crystal, space group, theory, remark, result
C8H7IO3, P21, ML-r2SCAN+rVV10, -, mh* 5.7 m_e
MgO(001)/Ga(010) interface, -, ML-r2SCAN+rVV10, this method failed a lab check, work of separation 0.39 J m⁻²
Mo2NbTa, P4/mmm, ML-HSE06, -, estimated band-gap energy 0.00 eV
Cr4Te3, Cmmm, ML-r²SCAN, -, B0 48.3 GPa